Estimates for ideal, clean interfaces

estimated r2SCAN+rVV10 predicts that Pm-3m ZrRu(100) on R-3m HgIn(10-14) has a work of separation of 3.2 J/m².
estimated r2SCAN+rVV10 gives V2AlC(10-10)/body-centered cubic W(110) a work of separation of 3.06 J/m².